Values estimated by a neural network for possibly hypothetical materials

crystalline Pb₃HfN₄/a-ZrO₂ interface; ML-r²SCAN (remark: a learned potential made the glass; this method failed a lab check); eWF 4.11 eV